Learned estimates of DFT results (not simulated directly):

Compound & Symmetry & Case & Functional & Remark & Result \\
\hline
Eu2MoF8 & P-1 & - & ML-HSE06 & - & estimated band gap 0.05 eV \\
AlC2P & P-4m2 & - & ML-r2SCAN & - & electronic permittivity by r2SCAN 6.81 \\
BaRh$_2$Ge$_4$S$_6$ & Pbca, orthorhombic & (210)-oriented surface & ML-r2SCAN & - & ionization energy 4.85 eV \\
Ni$_3$Si (110)/monoclinic Al$_2$O$_3$ (100) Schottky contact & - & - & ML-r2SCAN+rVV10 with HSE06 band edges & this method failed a lab check & electron barrier 2.29 eV \\
IrTe$_2$/single-layer InSe contact & - & - & ML-r2SCAN+rVV10 & - & unrelaxed work of separation 0.28 J/m² \\
LuMg7In2Ni2 & P-62m & - & ML-r2SCAN & - & phonon-limited resistivity at 300 K 19.2 μΩ cm \\
BaCu$_2$S$_2$ & P2$_1$/c, monoclinic & (11$\bar{3}$)-oriented surface & ML-r2SCAN & - & ionization energy 3.89 eV \\
Sn$_2$VF$_6$ & P$\bar{3}$m1, trigonal & - & ML-HSE06 & - & electronic permittivity 3.10 \\
Y3Ga3Al2 & Cmcm & - & ML-r2SCAN & - & bulk modulus 77 GPa \\
PTi$_3$O$_6$ & R3, rhombohedral & (01$\bar{1}$8)-oriented surface & ML-r2SCAN+rVV10 & - & surface energy 0.78 J/m² \\
CuInSe$_2$ (101) with an YOF (0001) overlayer & - & - & ML-r2SCAN+rVV10 & this method failed a lab check & work of separation 0.27 J/m² \\
perovskite CaTcO$_3$ & - & - & ML-r2SCAN and HSE06 & - & electronic permittivity 5.93 \\